Ta alloyed with Br (T = 400 K) was studied in ML-r2SCAN, where its grain boundary segregation free energy equals -1.6 eV.